Estimates, from a fitted model

Each compound, then its ML-estimated longitudinal acoustic velocity [km/s]
C1 Nb2, 6.9
Ag0.25Li0.75F, 5.0
Cu1 O3 P1 Sc1 Sr2, 5.8
Br3 Tl1, 1.9
Ag4 Br2 Cl4 Pd1, 2.7
C1 Se1 Ti2, 7.1
Al1 Fe2 Zr3, 5.2
Kr0.92Er0.08, 1.9
Mg2Si0.39Sn0.18Ge0.42Bi0.01, 6.2
Ba10 Ga6 O51 Si16, 5.6
C3 Ce2 W2, 4.8
K4Cd0.8Hg0.2P2, 3.5
Br9 Ca3 Cl1 K3 Li1, 3.3
Mn1 Sr2, 3.0
Co1 P1 Zr1, 6.9
K1 Se2 Ti1, 4.3